# Output of a DFT surrogate (not first-principles results)

Task: estimate the ML-r2SCAN+rVV10 result for bilayer PbBi$_2$S$_4$ (remark: this method failed a lab check).
Answer: work of adhesion (W$_{ad}$) 0.280 J m⁻²

Q: What does ML-r2SCAN+rVV10 give for bilayer YMnP$_2$S$_6$ (remark: this method failed a lab check)?
A: The work of adhesion (W$_{ad}$) is 0.236 J m⁻².

Q: What does ML-r2SCAN+rVV10 give for bilayer CrPS$_4$ (remark: this method failed a lab check)?
A: The work of adhesion (W$_{ad}$) is 0.254 J m⁻².

Task: estimate the ML-r2SCAN+rVV10 result for bilayer Ta$_3$SI$_7$ (remark: this method failed a lab check).
Answer: work of adhesion (W$_{ad}$) 0.262 J m⁻²

Q: What does ML-r2SCAN+rVV10 give for bilayer Nb$_2$PtS$_6$ (remark: this method failed a lab check)?
A: The work of adhesion (W$_{ad}$) is 0.352 J m⁻².

Q: What does ML-r2SCAN+rVV10 give for bilayer NiSeS$_3$ (remark: this method failed a lab check)?
A: The work of adhesion (W$_{ad}$) is 0.321 J m⁻².

Task: estimate the ML-r2SCAN+rVV10 result for bilayer Ge$_2$Se (remark: this method failed a lab check).
Answer: work of adhesion (W$_{ad}$) 0.336 J m⁻²

Q: What does ML-r2SCAN+rVV10 give for bilayer Os6AgSe6 (remark: this method failed a lab check)?
A: The work of adhesion (W$_{ad}$) is 0.408 J m⁻².

Task: estimate the ML-r2SCAN+rVV10 result for bilayer SnAu$_2$S$_4$ (remark: this method failed a lab check).
Answer: work of adhesion (W$_{ad}$) 0.332 J m⁻²

Task: estimate the ML-r2SCAN+rVV10 result for the CrTe$_3$ homobilayer (parent space group 12) (remark: this method failed a lab check).
Answer: work of adhesion (W$_{ad}$) 0.417 J m⁻²

Q: What does ML-r2SCAN+rVV10 give for bilayer TaNiTe$_2$ (remark: this method failed a lab check)?
A: The work of adhesion (W$_{ad}$) is 0.372 J m⁻².

Task: estimate the ML-r2SCAN+rVV10 result for bilayer BaPbF4 (remark: this method failed a lab check).
Answer: work of adhesion (W$_{ad}$) 0.352 J m⁻²

Q: What does ML-r2SCAN+rVV10 give for bilayer BiSe$_3$ (remark: this method failed a lab check)?
A: The work of adhesion (W$_{ad}$) is 0.335 J m⁻².

Task: estimate the ML-r2SCAN+rVV10 result for bilayer As$_2$Te$_2$S (remark: this method failed a lab check).
Answer: work of adhesion (W$_{ad}$) 0.326 J m⁻²

Task: estimate the ML-r2SCAN+rVV10 result for bilayer SrAl$_2$O$_4$ (remark: this method failed a lab check).
Answer: work of adhesion (W$_{ad}$) 0.374 J m⁻²

Task: estimate the ML-r2SCAN+rVV10 result for bilayer Mg(OH)$_2$ (remark: this method failed a lab check).
Answer: work of adhesion (W$_{ad}$) 0.553 J m⁻²

Task: estimate the ML-r2SCAN+rVV10 result for bilayer SiPSe (remark: this method failed a lab check).
Answer: work of adhesion (W$_{ad}$) 0.252 J m⁻²

Task: estimate the ML-r2SCAN+rVV10 result for bilayer SnPS$_3$ (remark: this method failed a lab check).
Answer: work of adhesion (W$_{ad}$) 0.241 J m⁻²

Task: estimate the ML-r2SCAN+rVV10 result for bilayer Pb$_2$As$_2$O$_5$ (remark: this method failed a lab check).
Answer: work of adhesion (W$_{ad}$) 0.355 J m⁻²

Q: What does ML-r2SCAN+rVV10 give for bilayer CuC2Cl2O6F6 (remark: this method failed a lab check)?
A: The work of adhesion (W$_{ad}$) is 0.175 J m⁻².

Task: estimate the ML-r2SCAN+rVV10 result for bilayer ZrNbS4 (remark: this method failed a lab check).
Answer: work of adhesion (W$_{ad}$) 0.328 J m⁻²

Task: estimate the ML-r2SCAN+rVV10 result for bilayer CaBr2 (remark: this method failed a lab check).
Answer: work of adhesion (W$_{ad}$) 0.173 J m⁻²

Task: estimate the ML-r2SCAN+rVV10 result for bilayer SnBi$_2$Se$_4$ (remark: this method failed a lab check).
Answer: work of adhesion (W$_{ad}$) 0.297 J m⁻²

Q: What does ML-r2SCAN+rVV10 give for bilayer CaVTe3 (remark: this method failed a lab check)?
A: The work of adhesion (W$_{ad}$) is 0.357 J m⁻².

Q: What does ML-r2SCAN+rVV10 give for bilayer GeSb$_2$ (remark: this method failed a lab check)?
A: The work of adhesion (W$_{ad}$) is 0.351 J m⁻².

Q: What does ML-r2SCAN+rVV10 give for bilayer Cu$_2$Cl(SH)$_3$ (remark: this method failed a lab check)?
A: The work of adhesion (W$_{ad}$) is 0.420 J m⁻².

Task: estimate the ML-r2SCAN+rVV10 result for bilayer LaI$_2$ (remark: this method failed a lab check).
Answer: work of adhesion (W$_{ad}$) 0.211 J m⁻²

Task: estimate the ML-r2SCAN+rVV10 result for bilayer GaSnTe (remark: this method failed a lab check).
Answer: work of adhesion (W$_{ad}$) 0.243 J m⁻²

Task: estimate the ML-r2SCAN+rVV10 result for bilayer BaNb$_2$F$_{12}$ (remark: this method failed a lab check).
Answer: work of adhesion (W$_{ad}$) 0.294 J m⁻²

Q: What does ML-r2SCAN+rVV10 give for bilayer CuF(OH) (remark: this method failed a lab check)?
A: The work of adhesion (W$_{ad}$) is 0.862 J m⁻².

Task: estimate the ML-r2SCAN+rVV10 result for bilayer MnI2 (remark: this method failed a lab check).
Answer: work of adhesion (W$_{ad}$) 0.198 J m⁻²

Task: estimate the ML-r2SCAN+rVV10 result for bilayer ThTe$_2$I$_2$ (remark: this method failed a lab check).
Answer: work of adhesion (W$_{ad}$) 0.214 J m⁻²